Estimated by a model fitted to DFT

| Crystal | Method | Remark | Work of separation W_sep [J/m²] |
|---|---|---|---|
| β-W (111) grown on hexagonal NiAs (10-11) | surrogate r2SCAN+rVV10 | - | 4.38 |
| TaN (10-11) (P-62m) grown on hexagonal AlB2 (0001) | surrogate r2SCAN+rVV10 | - | 2.94 |
| B27-TiB (210) grown on tetragonal Rb2CaH4 (001) | surrogate r2SCAN+rVV10 | this method failed a lab check: work of separation | 0.9 |
| Pm-3n V3Si(100) on I4/mmm TiH2(112) | surrogate r2SCAN+rVV10 | - | 3.97 |
| β′-TaRu (101) grown on α-SrTa2O6 (100) | surrogate r2SCAN+rVV10 | this method failed a lab check: work of separation | 2.06 |
| orthorhombic FeAl6 (001) grown on rhombohedral PdCoO2 (01-15) | surrogate r2SCAN+rVV10 | - | 3.93 |
| cubic SrS (100) grown on antifluorite K2Te (111) | surrogate r2SCAN+rVV10 | - | 0.24 |
| Na (110)/Ta2C (0001) (anti-CdI2 structure) | surrogate r2SCAN+rVV10 | this method has passed no lab check, and failed one on pairs that react | 1.43 |